Estimates for ideal, clean interfaces

Within ML-estimated r2SCAN+rVV10, the Pt(111)–TaN-terminated Ta₂N(112̄1) interface (remark: this method has passed no lab check, and failed one on pairs that react) is found to have a work of separation of 5.04 J/m².

Within ML-estimated r2SCAN+rVV10, P6/mmm MgB2(0001) on F-43m BP(111)B (remark: this method failed a lab check: work of separation) is found to have a work of separation of 2.8 J/m².

NaTl-type LiGa(111) grown on fluorite-type NiSi₂(111) was studied in ML-estimated r2SCAN+rVV10, where its work of separation equals 1.47 J/m².

Within ML-estimated r2SCAN+rVV10, fcc Ag(111) grown on tetragonal Ta₂Ni(211) is found to have a work of separation of 3.1 J/m².

rhombohedral KHoS₂(0001) grown on tetragonal AgLaOS(001) was studied in ML-estimated r2SCAN+rVV10, where its work of separation equals 1.07 J/m².

Fm-3m HfB12(110) on Pm-3m TmTl(110) was studied in ML-estimated r2SCAN+rVV10, where its work of separation equals 3.36 J/m².

Within ML-estimated r2SCAN+rVV10, C2/m Ni3Sn4(001) on P-3m1 SrZn2P2(0001) (remark: this method failed a lab check: work of separation) is found to have a work of separation of 1.07 J/m².

hexagonal LiPd(101̄1) grown on orthorhombic Si₂N₂O(100) was studied in ML-estimated r2SCAN+rVV10 (remark: this method failed a lab check: work of separation), where its work of separation equals 3 J/m².

hexagonal Sc₅Si₃(0001) grown on body-centered tetragonal In(101) was studied in ML-estimated r2SCAN+rVV10, where its work of separation equals 2.05 J/m².

Within ML-estimated r2SCAN+rVV10, the Pt₃Sn(111)–N-terminated Ta₂N(0001) interface (remark: this method has passed no lab check, and failed one on pairs that react) is found to have a work of separation of 2.32 J/m².

Within ML-estimated r2SCAN+rVV10, P63/mmc AlTi4N3(0001) on I-42m Zr3GeO8(103) (remark: this method failed a lab check: work of separation) is found to have a work of separation of 3.97 J/m².

fcc Pd(100) grown on rock-salt TbTe(100) was studied in ML-estimated r2SCAN+rVV10, where its work of separation equals 2.94 J/m².

CsCl-type NdHg(100) grown on hexagonal VB₂(101̄1) was studied in ML-estimated r2SCAN+rVV10, where its work of separation equals 2.88 J/m².

Within ML-estimated r2SCAN+rVV10, hexagonal PtSb(101̄0) grown on orthorhombic CoGe₂(110) is found to have a work of separation of 1.64 J/m².

orthorhombic PtSi(100) grown on monoclinic Co₂Al₉(011) was studied in ML-estimated r2SCAN+rVV10, where its work of separation equals 3.4 J/m².

P-6m2 TaN(11-20) on I41/amd TbPO4(110) was studied in ML-estimated r2SCAN+rVV10 (remark: this method failed a lab check: work of separation), where its work of separation equals 2.07 J/m².